According to ML-r²SCAN with HSE06 band edges, the IrGa/6H-SiC(0001̄) metal-semiconductor junction (remark: this method failed a lab check) has an electron Schottky barrier of 1.11 eV. According to ML-r²SCAN with HSE06 band edges, LaZn on GaN(000-1) (remark: this method failed a lab check) has an electron Schottky barrier of 1.01 eV. At the ML-r²SCAN with HSE06 band edges level, Nb3Ga2 on ZnO(000-1) (remark: this method failed a lab check) shows an electron Schottky barrier of 0.20 eV. According to ML-r²SCAN with HSE06 band edges, the Sc₂Pt/4H-SiC(0001̄) metal-semiconductor junction (remark: this method failed a lab check) has an electron Schottky barrier of 1.23 eV. According to ML-r²SCAN with HSE06 band edges, ScGa3 on AlP(001) (remark: this method failed a lab check) has an electron Schottky barrier of 0.36 eV. At the ML-r²SCAN with HSE06 band edges level, Ru2B3 on β-Ga2O3(-201) (remark: this method failed a lab check) shows an electron Schottky barrier of 0.08 eV. At the ML-r²SCAN with HSE06 band edges level, the BaSi₆/Si(111) metal-semiconductor junction, with Se segregation (remark: this method failed a lab check) shows an electron Schottky barrier of 0.58 eV. At the ML-r²SCAN with HSE06 band edges level, the ScNi/H-terminated diamond(001) metal-semiconductor junction (remark: this method failed a lab check) shows an electron Schottky barrier of 3.95 eV. At the ML-r²SCAN with HSE06 band edges level, the Ti₃Ir/α-Ga₂O₃(0001) metal-semiconductor junction (remark: this method failed a lab check) shows an electron Schottky barrier of -0.02 eV. According to ML-r²SCAN with HSE06 band edges, the LaH₂/Si(111) metal-semiconductor junction, with C segregation (remark: this method failed a lab check) has an electron Schottky barrier of 0.28 eV. According to ML-r²SCAN with HSE06 band edges, the LaOs₂/GaN(0001) metal-semiconductor junction (remark: this method failed a lab check) has an electron Schottky barrier of 0.33 eV. According to ML-r²SCAN with HSE06 band edges, the TiNi₃/Si(110) metal-semiconductor junction (remark: this method failed a lab check) has an electron Schottky barrier of 0.50 eV. At the ML-r²SCAN with HSE06 band edges level, the Zr₂Ag/Si(111) metal-semiconductor junction, with Ba segregation (remark: this method failed a lab check) shows an electron Schottky barrier of 0.30 eV. According to ML-r²SCAN with HSE06 band edges, the ScPt/GaN(0001) metal-semiconductor junction (remark: this method failed a lab check) has an electron Schottky barrier of 0.98 eV. At the ML-r²SCAN with HSE06 band edges level, the NiSi/SiGe(110) metal-semiconductor junction (remark: this method failed a lab check) shows an electron Schottky barrier of 0.70 eV. At the ML-r²SCAN with HSE06 band edges level, the Zr₃Au/β-Ga₂O₃(2̄01) metal-semiconductor junction (remark: this method failed a lab check) shows an electron Schottky barrier of -0.29 eV.